Surrogate-model predictions

α-Al2O3 (R-3c), complex of N in place of one O atom and a F atom at an interstitial site by ML-estimated HSE06 => binding energy for N_O(+3) + F_i(0) → N_O–F_i(+3) 2.4 eV
monoclinic HfO2, substitutional Re on the Hf site directly beside substitutional N on the O site by ML-predicted HSE06 => fixed-charge binding energy for N_O(+5) + Re_Hf(+3) → N_O–Re_Hf(+8) -2.66 eV